Estimates for ideal, clean interfaces

Calculations on an AgYTe2(100)/LuN(100) junction with ML-r2SCAN+rVV10 yield a work of separation of 0.42 J m-2.